Machine-learning estimates, not calculations

## P-3m1 Co2AlSi2(0001) on R-3m PtCoO2(0001)
estimated r²SCAN+rVV10 results
ideal work of separation: 5.64 J m-2

## Pd(111)–W2B(101) interface
estimated r²SCAN+rVV10 results
remark: this method has passed no lab check, and failed one on pairs that react
ideal work of separation: 4.8 J m-2

## Fm-3m NdSb(100) on P-3m1 BaMg2As2(10-11)
estimated r²SCAN+rVV10 results
remark: this method failed a lab check: work of separation
ideal work of separation: 0.77 J m-2

## Pm-3m SrTiO3(110) on P-3m1 Ba5Ta4O15(0001)
estimated r²SCAN+rVV10 results
ideal work of separation: 0.58 J m-2

## Pm-3m YPd3(100) on Cmc2_1 SrBi2Ta2O9(100)
estimated r²SCAN+rVV10 results
remark: this method failed a lab check: work of separation
ideal work of separation: 2.69 J m-2

## Ta(110) on Mg-ended MgB2(0001) (aluminium diboride structure)
estimated r²SCAN+rVV10 results
remark: this method has passed no lab check, and failed one on pairs that react
ideal work of separation: 3.07 J m-2

## P213 PdGa(100) on Fd-3m ZrW2(100)
estimated r²SCAN+rVV10 results
ideal work of separation: 3.77 J m-2

## I4/mmm Gd2BiO2(101) on Fm-3m Rh2P(111)
estimated r²SCAN+rVV10 results
ideal work of separation: 1.61 J m-2

## Pm-3m CoGa(110) on R-3m RbLuSe2(11-20)
estimated r²SCAN+rVV10 results
remark: this method failed a lab check: work of separation
ideal work of separation: 0.89 J m-2

## Fm-3m Pb(111) on P-3m1 SrZn2P2(0001)
estimated r²SCAN+rVV10 results
remark: this method failed a lab check: work of separation
ideal work of separation: 0.75 J m-2

## R-3m Pt3Te4(0001) on I222 Ag2BaSnS4(010)
estimated r²SCAN+rVV10 results
remark: this method failed a lab check: work of separation
ideal work of separation: 0.34 J m-2

## P6_3/mmc Ti3AlC2(0001) on Pm-3m YbPd(111)
estimated r²SCAN+rVV10 results
ideal work of separation: 3.43 J m-2